Rough figures, taken from calculations and perturbed at random

{"formula": "zinc-blende AlAs", "case": "arsenic–aluminum divacancy", "xc": "approximate HSE", "remark": "v_Al can rearrange into a lower defect", "complex binding energy (neutral pair from neutral constituents, isolated defects minus complex) [eV]": 2.21}
{"formula": "MgO", "sg": "Fm-3m", "case": "complex formed by N replacing O and Al replacing Mg", "xc": "approximate HSE", "complex binding energy (Al_Mg• + N_O• ⇌ (Al_Mg–N_O)••, isolated defects minus complex) [eV]": -0.26}
{"formula": "c-In₂O₃", "case": "complex formed by the In vacancy and Zr replacing In", "xc": "approximate HSE", "remark": "the host may rearrange around Zr_In–v_In(+1)", "complex binding energy (Zr_In• + V_In× ⇌ (Zr_In–V_In)•, isolated defects minus complex) [eV]": 0.32}
{"formula": "zinc-blende CdTe", "sg": "F-43m", "case": "vacancy of Te next to a vacancy of Te", "xc": "approximate HSE", "complex binding energy (V_Te•• + V_Te•• ⇌ (V_Te–V_Te)••••, isolated defects minus complex) [eV]": -0.86}
{"formula": "α-Al₂O₃", "case": "complex formed by the O vacancy and C replacing O", "xc": "approximate HSE", "remark": "C_O–v_O(+5) can rearrange into a lower defect; C_O–v_O(+5) may not be converged", "complex binding energy (C_O••• + V_O•• ⇌ (C_O–V_O)•••••, isolated defects minus complex) [eV]": -1.19}
{"formula": "baddeleyite-type HfO₂", "case": "complex formed by Ti replacing Hf and C replacing O", "xc": "approximate HSE", "complex binding energy (neutral pair from neutral constituents, isolated defects minus complex) [eV]": 1.34}
{"formula": "alpha-quartz SiO₂", "sg": "P3₂21", "case": "complex formed by Mg replacing Si and Mg replacing Si", "xc": "approximate HSE", "remark": "Mg_Si–Mg_Si can rearrange into a lower defect; the host may rearrange around Mg_Si(+1); a lower state of Mg_Si(+1) may be missing", "complex binding energy (Fermi level at the valence band maximum, isolated defects minus complex) [eV]": 2.1}
{"formula": "wurtzite AlN", "sg": "P6₃mc", "case": "complex formed by Mg replacing Al and Mg replacing Al", "xc": "approximate HSE", "complex binding energy (Fermi level at the conduction band minimum, isolated defects minus complex) [eV]": -0.75}
{"formula": "cubic diamond (C)", "case": "complex formed by interstitial H and a C self-interstitial", "xc": "approximate HSE", "complex binding energy (Cᵢ× + Hᵢ• ⇌ (Cᵢ–Hᵢ)•, isolated defects minus complex) [eV]": 3.27}
{"formula": "zincite (ZnO)", "case": "complex formed by Ga replacing Zn and F replacing O", "xc": "approximate HSE", "complex binding energy (Fermi level at the valence band maximum, isolated defects minus complex) [eV]": -0.83}
{"formula": "cubic GaP", "case": "complex formed by S replacing P and N replacing P", "xc": "approximate HSE", "complex binding energy (neutral pair from neutral constituents, isolated defects minus complex) [eV]": 0.38}
{"formula": "4H-SiC", "case": "complex formed by interstitial O and Ti replacing Si", "xc": "approximate HSE", "complex binding energy (Ti_Si× + Oᵢ′′ ⇌ (Ti_Si–Oᵢ)′′, isolated defects minus complex) [eV]": 0.83}